Surrogate-model predictions

compound, system, theory, remark, (-2/-4) transition level above the valence band [eV]
m-HfO₂, complex of a Li-for-Hf substitution and the N interstitial (Li_Hf–Nᵢ), estimated hybrid DFT (HSE06), shallow levels aren't counted, 3.72